# ML estimates for materials that may not exist (not first-principles results)

With ML-r2SCAN meta-GGA, we obtain for BeCdGe2As4 (100) [I-4] a F adsorption energy (r2SCAN) of -1.25 eV.